Values estimated by a neural network for materials that may not exist (not first-principles results):

Hf(10-10) [P63/mmc]/AlSb(110) [F-43m] stack by ML-r2SCAN+rVV10 with HSE06 band edges (remark: this method failed a lab check) → n-type barrier height 0.84 eV
Gd2BiO2(001) [I4/mmm]/MgWO4(010) [P2/c] stack by ML-r2SCAN+rVV10 with HSE06 band edges (remark: this method failed a lab check; 4f levels left out) → n-type barrier height 0.26 eV
Fm-3m Ag(111) on Cmcm BaPdS2(110) by ML-r2SCAN+rVV10 with HSE06 band edges (remark: this method failed a lab check) → n-type barrier height 0.08 eV
I4/mmm Gd2BiO2(103) on F-43m InP(111)A, fit 2 by ML-r2SCAN+rVV10 with HSE06 band edges (remark: this method failed a lab check; 4f levels left out) → n-type barrier height 0.54 eV
Zr(10-10) [P63/mmc]/AgAlO2(11-20) [P63/mmc] stack by ML-r2SCAN+rVV10 with HSE06 band edges (remark: this method failed a lab check) → n-type barrier height 0.55 eV
Ag2F(10-10) [P-3m1]/GaN(110) [F-43m] stack by ML-r2SCAN+rVV10 with HSE06 band edges (remark: this method failed a lab check) → n-type barrier height 1.74 eV
Zr2Si(001) [I4/mcm]/Al4CO4(110) [Cmc21] stack by ML-r2SCAN+rVV10 with HSE06 band edges (remark: this method failed a lab check) → n-type barrier height 1.93 eV
TiSi(210) [Pnma]/ZrO2(001) [P42/nmc] stack by ML-r2SCAN+rVV10 with HSE06 band edges (remark: this method failed a lab check) → n-type barrier height 1.17 eV
I4/m Ta4N5(001) on R3m InGaZnO4(11-20) by ML-r2SCAN+rVV10 with HSE06 band edges (remark: this method failed a lab check) → n-type barrier height -0.12 eV
TiAl3(001) [I4/mmm]/AlInP2(001) [P-4m2] [zincblende (100)] stack by ML-r2SCAN+rVV10 with HSE06 band edges (remark: this method failed a lab check) → n-type barrier height 1.11 eV
NdSe(100) [Fm-3m]/Lu2Si2O7(110) [C2/m] stack by ML-r2SCAN+rVV10 with HSE06 band edges (remark: this method failed a lab check; 4f levels left out) → n-type barrier height 1.15 eV
Ir(111) [Fm-3m]/AgGaTe2(110) [I-42d] stack by ML-r2SCAN+rVV10 with HSE06 band edges (remark: this method failed a lab check) → n-type barrier height 0.20 eV
MoC(11-20) [P-6m2]/InGaO3(0001) [P63/mmc] stack by ML-r2SCAN+rVV10 with HSE06 band edges (remark: this method failed a lab check) → n-type barrier height -0.11 eV
Tl(10-11) [P63/mmc]/MgO(100) [Fm-3m] stack by ML-r2SCAN+rVV10 with HSE06 band edges (remark: this method failed a lab check) → n-type barrier height 3.45 eV
Co2FeAl(100) [Fm-3m]/MoO3(100) [Pnma] stack by ML-r2SCAN+rVV10 with HSE06 band edges (remark: this method failed a lab check) → n-type barrier height 0.24 eV
NbAs(103) [I41md]/AlInP2(001) [P-4m2] [zincblende (100)] stack by ML-r2SCAN+rVV10 with HSE06 band edges (remark: this method failed a lab check) → n-type barrier height 1.36 eV
Ho(0001) [P63/mmc]/KAlF4(102) [P4/mbm] stack, lattice match 3 by ML-r2SCAN+rVV10 with HSE06 band edges (remark: this method failed a lab check; 4f levels left out) → n-type barrier height 1.91 eV
ZrGe2(021) [Cmcm]/BaAl2O4(0001) [P6322] stack by ML-r2SCAN+rVV10 with HSE06 band edges (remark: this method failed a lab check) → n-type barrier height 1.80 eV
NbN(10-10) [P-6m2]/CoAsS(010) [Pca21] stack by ML-r2SCAN+rVV10 with HSE06 band edges (remark: this method failed a lab check) → n-type barrier height 0.72 eV
Ti2AlC(0001) [P63/mmc]/AlGaN2(010) [Pmc21] [wurtzite (10-10)] stack, lattice match 2 by ML-r2SCAN+rVV10 with HSE06 band edges (remark: this method failed a lab check) → n-type barrier height 1.69 eV
Imm2 Cu2SnTe3(010) on P-3m1 SrMg2Bi2(0001) by ML-r2SCAN+rVV10 with HSE06 band edges (remark: this method failed a lab check) → n-type barrier height 0.95 eV
P4/mbm Mo3B2(100) on P-3m1 MgI2(0001) by ML-r2SCAN+rVV10 with HSE06 band edges (remark: this method failed a lab check) → n-type barrier height 0.61 eV
LiPd(10-11) [P-6m2]/BaMg2Bi2(10-11) [P-3m1] stack by ML-r2SCAN+rVV10 with HSE06 band edges (remark: this method failed a lab check) → n-type barrier height 0.34 eV
I4/mmm MoSi2(001) on F-43m ScNiSb(110) by ML-r2SCAN+rVV10 with HSE06 band edges (remark: this method failed a lab check) → n-type barrier height 0.21 eV